Calculated results with some random noise added

| compound | symmetry | system | method | remark | result |
|---|---|---|---|---|---|
| rutile TiO2 | P42/mnm | F on O's site next to a vacancy of Ti | approximate HSE06 | sensitive to the host's soft mode; F_O–v_Ti(+2) can rearrange into a lower defect; the host may rearrange around F_O–v_Ti(+2); a lower state of F_O–v_Ti(+2) may be missing; F_O–v_Ti can rearrange into a lower defect; the host may rearrange around v_Ti(0) | association energy (positive if bound) for F_O^+1 + V_Ti^0 + h⁺ -> (F_O–V_Ti)^+2 0.03 eV |
| h-BN | P63/mmc | Si on B's site next to a vacancy of B | approximate HSE06 | Si_B–v_B(-3) may not be converged; Si_B–v_B(-4) may not be converged; at or just beyond a band edge in HSE06 | transition level (−3/−4) below E_c 0.21 eV |
| rutile GeO2 | - | Si_i diffusion, charge state +4 | approximate r2SCAN | - | [0 0 1] migration barrier 0.82 eV |
| monoclinic HfO2 | P2_1/c | calcium-zirconium pair (Ca_Hf–Zr_Hf) | approximate HSE06 | the host may rearrange around Ca_Hf–Zr_Hf(0); the host may rearrange around Ca_Hf(0) | association energy (positive if bound) for Ca_Hf^0 + Zr_Hf^0 -> (Ca_Hf–Zr_Hf)^0 -0.29 eV |
| theta-Al2O3 | C2/m | aluminum–oxygen divacancy (V_Al–V_O) | approximate HSE06 | - | triple acceptor level (−2/−3) below E_c 0.67 eV |
| InP | - | oxygen-vacancy pair (O_P–V_In) | approximate HSE06 | O_P–v_In can rearrange into a lower defect; v_In can rearrange into a lower defect | association energy (positive if bound) for E_F at the CBM 1.67 eV |
| zinc-blende CdTe | F-43m | As on Te's site next to interstitial H | approximate HSE06 | the host may rearrange around As_Te(+1) | association energy (positive if bound) for E_F at the VBM 0.69 eV |
| SrTiO3 | I4/mcm | Ar migration by the interstitial mechanism, tetragonal, charge 0 | approximate r2SCAN | - | energy barrier for migration within the (1 -1 0) plane 0.87 eV |
| hexagonal La2O3 | P-3m1 | interstitial H next to interstitial O | approximate HSE06 | - | association energy (positive if bound) for H_i^+1 + O_i^-2 -> (H_i–O_i)^-1 0.57 eV |
| zinc-blende SiGe | F-43m | Ga on Si's site next to interstitial F, an ordered alloy | approximate HSE06 | Ga_Si–F_i can rearrange into a lower defect; F_i can rearrange into a lower defect | association energy (positive if bound) for Ga_Si^-1 + F_i^-1 -> (Ga_Si–F_i)^-2 0.05 eV |
| diamond cubic Si | Fd-3m | Sn on Si's site next to Te on Si's site | approximate HSE06 | - | donor level (+1/0) above E_v 0.83 eV |
| cubic Y2O3 | Ia-3 | Ca on Y's site next to a vacancy of O | approximate HSE06 | - | association energy (positive if bound) for Ca_Y^-1 + V_O^+2 -> (Ca_Y–V_O)^+1 1.15 eV |
| c-In2O3 | - | carbon-gallium pair (C_O–Ga_In) | approximate HSE06 | C_O–Ga_In(+6) may not be converged; C_O(+6) may not be converged | association energy (positive if bound) for Fermi level at the host's own trapped hole's level 1.2 eV |
| AlN | - | magnesium-zinc pair (Mg_Al–Zn_Al) | approximate HSE06 | - | double acceptor level (−1/−2) above E_v 1.53 eV |
| wurtzite BeO | - | Fe_i diffusion, charge state 0, unpaired electrons: 2 | approximate HSE06 | - | energy barrier for migration within the (0 0 1) plane 0.46 eV |
| 4H-SiC | P6_3mc | boron-vacancy pair (B_C–V_C) | approximate HSE06 | - | association energy (positive if bound) for B_C^-1 + V_C^0 -> (B_C–V_C)^-1 1.08 eV |
| ZnTe | - | aluminum-chlorine pair (Al_Zn–Cl_Te) | approximate HSE06 | Al_Zn–Cl_Te(-2) can rearrange into a lower defect; the host may rearrange around Al_Zn–Cl_Te(-2); Al_Zn–Cl_Te can rearrange into a lower defect; the host may rearrange around Cl_Te(-1) | association energy (positive if bound) for E_F at the CBM 0.78 eV |
| GaN | - | aluminum-lithium pair (Al_Ga–Li_Ga) | approximate HSE06 | - | association energy (positive if bound) for Al_Ga^0 + Li_Ga^-1 -> (Al_Ga–Li_Ga)^-1 0.05 eV |
| zinc-blende GaP | F-43m | O on P's site next to S on P's site | approximate HSE06 | the host may rearrange around O_P–S_P(0) | association energy (positive if bound) for E_F at midgap 0.36 eV |
| 2H-MoS2 | P6_3/mmc | vacancy-hydrogen pair (V_Mo–H_i) | approximate HSE06 | v_Mo–H_i(-3) may not be converged; v_Mo(-3) may not be converged | association energy (positive if bound) for E_F at the CBM 1.87 eV |
| α-quartz SiO2 | - | magnesium-vacancy pair (Mg_Si–V_O) | approximate HSE06 | the host may rearrange around Mg_Si(0) | association energy (positive if bound) for Mg_Si^0 + V_O^0 -> (Mg_Si–V_O)^0 5.3 eV |
| 2H-WS2 | P63/mmc | N on S's site next to Ta on W's site | approximate HSE06 | - | double acceptor level (−1/−2) above E_v 0.5 eV |
| hafnon (HfSiO4) | - | phosphorus-silicon pair (P_Si–Si_Hf) | approximate HSE06 | P_Si–Si_Hf(-4) may not be converged; P_Si–Si_Hf(-5) can rearrange into a lower defect; P_Si–Si_Hf(-5) may not be converged; the host may rearrange around P_Si–Si_Hf(-4) | transition level (−4/−5) above E_v 6.08 eV |
| β-Si3N4 | P6_3/m | germanium-phosphorus pair (Ge_Si–P_Si) | approximate HSE06 | - | association energy (positive if bound) for Ge_Si^0 + P_Si^+1 -> (Ge_Si–P_Si)^+1 -0.2 eV |
| Ge | - | arsenic-nitrogen pair (As_Ge–N_Ge) | approximate HSE06 | - | association energy (positive if bound) for neutral pair from neutral constituents 2.2 eV |
| MgO | - | nitrogen-vacancy pair (N_O–V_Mg) | approximate HSE06 | N_O–v_Mg can rearrange into a lower defect | association energy (positive if bound) for neutral pair from neutral constituents 2.2 eV |
| HfZrO4 | Pc | aluminum-tantalum pair (Al_Zr–Ta_Hf), an ordered alloy | approximate HSE06 | - | association energy (positive if bound) for Al_Zr^-1 + Ta_Hf^0 -> (Al_Zr–Ta_Hf)^-1 0.5 eV |
| Al | - | aluminum-vacancy-assisted migration of aluminum-site silver | approximate r2SCAN | - | E_mig for 3D diffusion 0.31 eV |
| GaSb | - | beryllium-vacancy pair (Be_Ga–V_Ga) | approximate HSE06 | Be_Ga–v_Ga(-1) may not be converged | association energy (positive if bound) for E_F at the VBM -0.06 eV |
| C | Fd-3m | Cl migration by the interstitial mechanism, diamond-cubic, charge +1 | approximate r2SCAN | - | E_mig for 3D diffusion 1.15 eV |
| WSe2 | P63/mmc | vanadium migration by the interstitial mechanism, bulk 2H, charge +2, unpaired electrons: 3 | approximate r2SCAN | r2SCAN's barrier changed by -0.15 eV from the smaller supercell to the larger, so it may not be converged in the cell's size; In r2SCAN, at the lowest form or the saddle, the supercell's whole layers have slid past each other by 0.3 Å, which one atom in a real crystal can't cause, so the real barrier may differ | energy barrier for migration within the (0 0 1) plane 2.26 eV |
| rhombohedral LaAlO3 | - | Ti_i diffusion, charge state +2 | approximate HSE06 | At the highest saddle the closed shell isn't the lowest electronic state; If the spin changes on the way, to 2 unpaired electrons, the barrier in r2SCAN could be as low as 0.64 eV; If the spin changes on the way, to 2 unpaired electrons, the barrier in HSE06 could be as low as 0.59 eV | [1 2 -1] migration barrier 0.91 eV |